Output of a DFT surrogate for known or invented materials (not first-principles results).

ML-r2SCAN+U run on NiYFeO4 (Imma) finished: mh* = 1.75 m₀
ML-r2SCAN+rVV10 run on Fe (110) coating on LiF (110) (remark: this method failed a lab check) finished: work of separation = 0.72 J m⁻²